Approximate values: calculated results with some random noise added.

For CdS/Zn0.4375Mg0.5625S on GaAs(001), the conduction band offset ΔE_c (positive if lower in CdS) at the approximate HSE06 + SOC level of theory is 1.18 eV.
Checked the approximate HSE06 + SOC conduction band offset ΔE_c (positive if lower in AlAs0.5P0.5) for the AlAs0.5P0.5/In0.0625Ga0.9375As0.4375P0.5625 heterojunction on GaAs0.25P0.75(001) and got 0.69 eV.
For In0.25Ga0.75N/GaN on ZnO(0001), we find the approximate HSE06 + SOC conduction band offset ΔE_c (positive if lower in In0.25Ga0.75N) to be about 0.68 eV.
Applied to the indium arsenide/In0.1875Al0.3125Ga0.5As heterojunction on InP(001), approximate HSE06 + SOC gives the conduction band offset ΔE_c (positive if lower in InAs) as about 0.67 eV.
